Properties predicted by machine learning for possibly hypothetical materials (not first-principles results):

We ran ML-r2SCAN meta-GGA on potassium copper hafnium telluride (K2Cu2HfTe4) (P42/mcm, No. 132) (remark: without LO-TO splitting) and found that its highest zone-center phonon is 214 cm-1.
We ran ML-r2SCAN meta-GGA on potassium calcium vanadium oxide (KCaVO4) (Cmcm, No. 63) (remark: without LO-TO splitting) and found that its highest zone-center phonon is 914 cm-1.